Read every value below as a machine-learned estimate of what the stated method would give, not as a calculation or measurement. Some random noise has been added.

The predicted association energy (energy released on pairing, with all species neutral) for monolayer MoS2 containing B substituting for Mo and the Na-on-Mo substitution as nearest neighbours, using surrogate HSE06, is 1.5 eV.
Surrogate r2SCAN+rVV10 predicts the work of separation for baddeleyite-type ZrO2(-111) coated with Bi(0001), with C at a dose of 3.0e14 cm^-2 at the boundary (remark: this method failed a lab check: a work of adhesion's change between two substrates) to be about 0.3 J/m2.
The surrogate HSE06 data give the binding energy (energy released when two neutral defects form a neutral pair) for a complex of one Mo atom in an interstitial position and a single Bi atom replacing O at nearest-neighbour separation in bixbyite In2O3 as 1.4 eV.
Modelling substitutional Sc on the Ge site immediately neighbouring one Sr atom in place of a host Si atom in SiGe (F-43m) with surrogate HSE06, one finds that the binding energy (cost of moving the two defects far apart, all species neutral) is 2.9 eV.
For one Bi atom in place of a host Al atom adjacent to a single Sb atom replacing O in α-Al2O3, we find the surrogate HSE06 binding energy (separated minus paired, all defects neutral) to be 4.8 eV.
Next is one Ta atom in an interstitial position located at the Ge(111)/Yb (fcc) boundary (remark: an idealized interface), where surrogate r2SCAN puts the dopant segregation energy (positive if the dopant prefers the semiconductor interior to every interface site) at -2.1 eV.
If you need the binding energy for silicon with a single Ge atom replacing Si sitting right next to interstitial Ru (remark: all defects neutral), surrogate HSE06 gives -0.10 eV.
With the surrogate r2SCAN functional, the segregation energy per atom (most stable interface position minus a position inside the semiconductor) for the Au_i defect placed at the NbGe2 (CrSi2 type)-on-Ge(110) interface (remark: an idealized interface) works out to about -3.0 eV.
Evaluating the neutral complex binding energy for substitutional P on the O site immediately neighbouring Cl occupying one O site in litharge-type SnO with surrogate HSE06 gives 1.1 eV.
If you need the segregation energy (dopant energy at the best interface site minus that inside the semiconductor) for substitutional Bi at an interface site in the Cr/SiGe(001) stack (remark: an idealized interface), surrogate r2SCAN gives -0.52 eV.
If surrogate r2SCAN is used for an interface between amorphous Lu2O3 and Ge(001) containing one H atom in an interstitial position (remark: an idealized interface; a learned potential made the glass), the resulting interface segregation energy (lowest-energy interface site minus semiconductor bulk site) is about -0.26 eV.
For the interface between Mo(110) and NaCl(110) (rock salt structure) containing 4.6e14 atoms/cm² of Ti (remark: not checked against measurements), the relaxed work of adhesion expected from surrogate r2SCAN is about 0.7 J/m2.
Entry for Co(0001) in contact with MgWO4(010) (wolframite structure) across an interface containing F at 8.7 atoms per nm² (remark: not checked against measurements): surrogate r2SCAN relaxed separation energy per unit area = 0.26 J/m2.
